Predictions of a model fitted to DFT for known or invented materials.

[ML-HSE06 with spin-orbit coupling] BaGa2Te2S2 (space group P21/m): predicted energy gap = 1.9 eV
[ML-DFT-HSE06] Sm2BeAlBO7 (space group P1) (remark: 4f levels left out): predicted energy gap = 6.3 eV
[ML-DFT-HSE06] NbVO₅ (space group P4, tetragonal): predicted energy gap = 3.2 eV
[ML-DFT-HSE06] Lu₂GdScNb₂₀O₃₂ (space group P1, triclinic): predicted energy gap = 1.0 eV
[ML-GW (G₀W₀@HSE06)] LiBaAs₃O₉·3H₂O (space group P1̄, triclinic): predicted energy gap = 8.1 eV
[ML-DFT-HSE06] YAg₃ (space group Pmmn, orthorhombic): predicted energy gap = 0.0 eV
[ML-DFT-HSE06] FeGeSe (space group Pmn2₁, orthorhombic): predicted energy gap = 1.2 eV
[ML-DFT-HSE06] CdAl₂SnAs₄ (space group I4̄2m, tetragonal): predicted energy gap = 1.5 eV
[ML-DFT-HSE06] BaBe₈As₂P₄ (space group Immm, orthorhombic): predicted energy gap = 0.8 eV
[ML-GW (G₀W₀@r2SCAN)] Li₇NbO₆ (space group R3, rhombohedral): predicted energy gap = 6.6 eV
[ML-DFT-HSE06] CsNa₂TaO₄ (space group I4̄2m, tetragonal): predicted energy gap = 5.6 eV
[ML-DFT-HSE06] Ba₃Ta₂S₈ (space group R3̄m, rhombohedral): predicted energy gap = 3.1 eV
[ML-DFT-HSE06] SrYON (space group R3m, rhombohedral): predicted energy gap = 2.8 eV
[ML-DFT-HSE06] Sc₆MnAu₅ (space group C2/m, monoclinic): predicted energy gap = 0.0 eV
[ML-DFT-HSE06] La₅MgGa₂Os₃O₁₆ (space group Pnma, orthorhombic): predicted energy gap = 1.1 eV
[ML-HSE06+D3] BeGa₄HgTe₂Se₁₀ (space group I4̄2d, tetragonal): predicted energy gap = 2.1 eV
[ML-DFT-HSE06] Sr3YbRhO6 (space group R-3c): predicted energy gap = 3.4 eV
[ML-DFT-HSE06] Cs3Sn2I4BrCl2 (space group P21/c): predicted energy gap = 1.9 eV
[ML-DFT-HSE06] N₁₂H₂₈B₁₀Ag₂ (space group C2/m, monoclinic): predicted energy gap = 4.6 eV
[ML-DFT-HSE06] CsLu(BH₄)₄ (space group I4₁/a, tetragonal): predicted energy gap = 7.6 eV
[ML-DFT-HSE06] Ca2IrVO6 (space group C2/m): predicted energy gap = 1.3 eV
[ML-DFT-HSE06] KPr(SeO₄)₂ (space group P1̄, triclinic) (remark: 4f levels left out): predicted energy gap = 5.9 eV
[ML-DFT-HSE06] KAlSb₄ (space group Pnma, orthorhombic): predicted energy gap = 0.8 eV
[ML-DFT-HSE06] ZrPb₂Se₄ (space group P42₁2, tetragonal): predicted energy gap = 1.5 eV
[ML-DFT-HSE06] CoAl₅Te₃O₁₈ (space group P321, trigonal): predicted energy gap = 3.8 eV
[ML-DD-r2SCANH with spin-orbit coupling] Sr2CaUO6 (space group P21/c): predicted energy gap = 5.3 eV
[ML-DFT-HSE06] LiCa₄GaPt₉O₂₁ (space group P1, triclinic): predicted energy gap = 1.4 eV
[ML-G0W0 with spin-orbit coupling] Pb₂Mn(BO₃)₂ (space group C2/m, monoclinic): predicted energy gap = 2.9 eV
[ML-DFT-HSE06] LiZnSnP₅ (space group P3m1, trigonal): predicted energy gap = 0.4 eV
[ML-DFT-HSE06] CaMo₂O₂(AsO₄)₂ (space group C2/c, monoclinic): predicted energy gap = 2.7 eV
[ML-G0W0 with spin-orbit coupling] Cs₃Tl₃CaCl₈ (space group R3̄m, rhombohedral): predicted energy gap = 6.0 eV
[ML-DFT-HSE06] NaSr₃SbO₆ (space group R3̄c, rhombohedral): predicted energy gap = 4.8 eV